* GeBi2Se4 in P21/c: ML-HSE06, on the structure from r2SCAN+rVV10 electronic contribution to the relative permittivity at the HSE06 level 13.6
* BiMg2O4 in Pmna, No. 53: ML-r2SCAN clamped-ion permittivity ε∞ computed with the r2SCAN functional 4.54
* yttrium phosphate (YPO4) in R-3m, No. 166: ML-HSE06 optical dielectric constant 2.98
* Sr5P2H6SO16 in P-421m: ML-HSE06 optical dielectric constant 2.58
* Na4Sr3ZnCl12 in Pnma, No. 62: ML-r2SCAN optical dielectric constant 2.62
* AuInMoS4 in P1, No. 1: ML-HSE06, on the structure from r2SCAN+rVV10 electronic contribution to the relative permittivity at the HSE06 level 8.6
* lithium metatitanate (Li2TiO3) in C2/m, No. 12: ML-r2SCAN optical dielectric constant 4.43
* FeHf(AsO3)2 in P-1: ML-HSE06 optical dielectric constant 3.73
* Ni6MnO8 in Fm-3m: ML-PBEsol+U optical dielectric constant 6.11
* Ba4Nb2O9 in C2/c: ML-HSE06 optical dielectric constant 3.86
* K2TiGe3O9 in R3: ML-r2SCAN clamped-ion permittivity ε∞ computed with the r2SCAN functional 3.17
* Li2La2Ti3O10 in I4/mmm, No. 139: ML-HSE06 optical dielectric constant 4.63
* FrLaS2 in R-3m, No. 166: ML-HSE06 optical dielectric constant 4.42
* Ni(AsF6)2 in P-1, No. 2: ML-HSE06 optical dielectric constant 2.12
* In2IrO5 in Pnnm, No. 58: ML-r2SCAN optical dielectric constant 7.28
* Sr2SnS3F2 in Pnma, No. 62: ML-HSE06 optical dielectric constant 4.00